Surrogate-model predictions

| Formula | Functional | Remark | Result |
|---|---|---|---|
| BaPd(010) (Cmcm) deposited on BeO(10-10) (P63mc) | ML-predicted r2SCAN+rVV10 | this method failed a lab check: work of separation | ideal work of separation (W_sep) 0.82 J/m² |
| P6/mmm ThNi2(10-11) on R-3 MgTiO3(01-12) | ML-predicted r2SCAN+rVV10 | this method failed a lab check: work of separation | ideal work of separation (W_sep) 1.87 J/m² |
| Bi2Ru2O7(100) (Fd-3m) deposited on TiSi2(010) (Cmcm) | ML-predicted r2SCAN+rVV10 | - | ideal work of separation (W_sep) 2.91 J/m² |
| TiN(001) on NbO(110) (niobium monoxide structure) | ML-predicted r2SCAN+rVV10 | this method has passed no lab check, and failed one on pairs that react | separation work 2.41 J/m² |
| WN(10-10) (P-6m2) deposited on HoMg(110) (Pm-3m) | ML-predicted r2SCAN+rVV10 | - | ideal work of separation (W_sep) 3.05 J/m² |
| Ba2OTe(001) (P4/nmm) deposited on CaNb2O6(010) (Pbcn) | ML-predicted r2SCAN+rVV10 | - | ideal work of separation (W_sep) 0.8 J/m² |
| TiRu(111) (Pm-3m) deposited on GaSb(110) (F-43m) | ML-predicted r2SCAN+rVV10 | this method failed a lab check: work of separation | ideal work of separation (W_sep) 3.03 J/m² |
| P63/mmc Ti3AlC2(0001) on Imm2 Cu2GeTe3(101) | ML-predicted r2SCAN+rVV10 | - | ideal work of separation (W_sep) 2.83 J/m² |